R-3m B6O(0001) on Fd-3m Ge(111) | ML-r2SCAN+rVV10 | d$_{min}$ (film–substrate): 2.1 angstrom